Machine-learning estimates, not calculations

Calculations on Zn on Ga's site next to interstitial Cl in zinc-blende GaAs in F-43m with surrogate HSE06 hybrid DFT yield a binding energy of the complex (Zn_Ga^1- + Cl_i^0 ⇌ (Zn_Ga-Cl_i)^1-, energy cost of separating the pair) of 0.26 eV.

With ML-estimated HSE06 hybrid DFT, we obtain for the selenium–vacancy complex (SeP–VP) in 3C-gallium(III) phosphide a binding energy of the complex (Se_P^1+ + V_P^1+ ⇌ (Se_P-V_P)^2+, energy cost of separating the pair) of -0.11 eV.